Estimates from a network trained on simulations (not calculations):

Crystal & Symmetry & Case & Theory & Remark & Result \\
\hline
monoclinic YZr$_7$Ta$_8$Mn$_{16}$ intermetallic & C2/m & - & ML-r2SCAN & - & plasma frequency 2.1 eV \\
Rb3ZrNbO10 & P21/c & - & ML-r2SCAN & - & electronic permittivity by r2SCAN 2.9 \\
monoclinic lithium zinc indium telluride (LiZnInTe$_3$) & Cm & (010) slab & ML-RPBE & - & adsorption energy of C by RPBE 4.8 eV \\
cubic copper vanadium selenide (Cu$_3$VSe$_4$) & P$\bar{4}$3m & Br-for-Se substitution & ML-r²SCAN with HSE06 band edges & further charges may be stable & transition level above valence band (0/-1) 1.2 eV \\
orthorhombic NbO(PO$_4$) & P2$_1$2$_1$2$_1$ & (010) slab & ML-r2SCAN & - & ionization potential 8.8 eV \\
rhombohedral rubidium sodium neptunium oxide (Rb$_2$NaNp$_3$O$_{12}$) & R$\bar{3}$m & Fe-for-Np substitution & ML-HSE06 & further charges may be stable & transition level above valence band (0/-1) 1.2 eV \\
Mo with P in solid solution (550 K) & - & - & ML-r2SCAN & - & free energy of segregation to grain boundaries -1.8 eV \\
InAs0.4375P0.5625/InAs0.25P0.75 on InP(110) & - & - & ML-HSE06+SOC & this method failed a lab check & hole barrier from the first layer into the second 0.1 eV \\
amorphous Ge$_{45}$Sb$_8$Ga$_9$Se$_{23}$Te$_{15}$ & - & - & ML-r²SCAN+D3 & a learned potential made the glass & formation energy -0.1 eV/atom \\
Cu2Ag6Zn3Si2 & P4/mmm & - & ML-r2SCAN & - & bulk modulus 112 GPa \\
GaAs$_{1-x}$Sb$_x$ (x = 0.25)/In$_x$Al$_{1-x}$As (x = 0.625) interface (substrate: In$_{0.625}$Al$_{0.375}$As(001)) & - & - & ML-HSE06+SOC & this method failed a lab check & hole barrier from the first layer into the second 0.5 eV \\
triclinic Sc$_{18}$FeCo$_6$Ge$_3$Pt$_5$ & P1 & - & ML-r2SCAN & - & formation energy -0.7 eV/atom \\